Rough figures, taken from calculations and perturbed at random.

The short answer is that the approximate HSE06 E$_{m}$ (3D) for Zr$_{\mathrm{i}}$ diffusion in SiC (F$\bar{4}$3m, 3C, q=+2) (remark: If the spin changes on the way, to 2 unpaired electrons, the barrier in r2SCAN could be as low as 1.84 eV) is 1.87 eV.
For Cu$_{\mathrm{i}}$ diffusion in TiO$_{2}$ (P4$_{2}$/mnm, rutile, q=+1), the migration energy along [0 0 1] at the approximate HSE06 level of theory is 0.39 eV.
We report the approximate r²SCAN E$_{m}$ (3D) for Ni migration by the vacancy mechanism in Au (Fm-3m, fcc, on Au's site, paired with a vacancy of Au) (remark: 2 of the search's elastic bands or relaxations gave no result, which could hide a lower path) as 0.92 eV.
Here the E$_{m}$ (3D) for Au$_{\mathrm{i}}$ diffusion in ZnO (P6$_{3}$mc, wurtzite, q=+1) is given by approximate HSE06 as about 1.12 eV.
In approximate r²SCAN, the E$_{m}$ (3D) associated with silicon-vacancy-assisted migration of silicon-site sulfur in SiC (F$\bar{4}$3m, 3C, q=+1, unpaired electrons: 1) is 5.65 eV.
Approximate r²SCAN puts the E$_{m}$ (3D) for He$_{\mathrm{i}}$ diffusion in W (Im$\bar{3}$m, bcc) at about 0.32 eV.
At the approximate r²SCAN level, the migration energy along [0 1 0] for Sn$_{\mathrm{i}}$ diffusion in InGaZnO$_{4}$ (P2/m, ordered crystalline, q=+2) (remark: r2SCAN's barrier changed by -0.48 eV from the smaller supercell to the larger, so it may not be converged in the cell's size; In r2SCAN a form with the displaced host atom further from the guest, or the host further rearranged, lies up to 0.3 eV below the lowest compact form) is 1.58 eV.
Here the migration energy along [0 0 1] for Cl migration by the interstitial mechanism in Si2N2O (Cmc21, orthorhombic, charge -1) is given by approximate HSE06 as 0.6 eV.
